Neural-network predictions for known or invented materials.

Calculations on LaCoGaN (P4/nmm, no. 129) with ML-DFT-r2SCAN yield an inverse volume compressibility of 124 GPa.
With ML-r2SCAN+rVV10, we obtain for La6SiAs3P2 (C2/m, no. 12) a ρ × λ (best axis) of 31.8 ×10⁻¹⁶ Ω m².